compound & space group & functional & remark & result \\
\hline
amorphous IGTO (In:Ga:Sn = 49:40:11) & - & ML-r2SCAN+rVV10 & a learned potential made the glass & Young's modulus 114 GPa \\
amorphous aluminum titanium boron oxide (Al$_{0.36}$Ti$_{0.36}$B$_{0.28}$O$_{1.68}$) & - & ML-r2SCAN+rVV10 & a learned potential made the glass & Young's modulus 107 GPa \\
amorphous SiO2/HfO2 with an oxide layer of 75% Na and 25% Ge & - & ML-r²SCAN & a learned potential made the glass; this method failed a lab check; the HfO2 is largely crystalline & Vth change -1.225 V \\
double-layer CrSbSe$_{4}$ & - & ML-r2SCAN+rVV10 & this method failed a lab check & interfacial work of separation 0.304 J m-2 \\
amorphous aluminum titanium lanthanum oxide (Al$_{0.73}$Ti$_{0.15}$La$_{0.12}$O$_{1.575}$) & - & ML-r2SCAN+rVV10 & a learned potential made the glass & ΔE$_{f}$ -3.33 eV atom⁻¹ \\
monolayer MoTe2 on graphite & - & ML-r2SCAN+rVV10 with HSE06 band edges & this method failed a lab check & n-SBH 0.85 eV \\
AgBF4 & Pnma & ML-r²SCAN & - & static ε$_{r}$ 6.8 \\
monoclinic Rb$_{8}$Co$_{3}$O$_{8}$ & C2/m, monoclinic & ML-r²SCAN & without LO-TO splitting & ω$_{max}$(Γ) 722 cm-1 \\